These calculated values have been blurred a little, so none is exact

approximate DFT-HSE06 predicts that a Mg substitutional on Si paired with a vanadium substitutional on Si in 4H-silicon carbide has a (-/2-) double acceptor level above the valence band of 1.78 eV.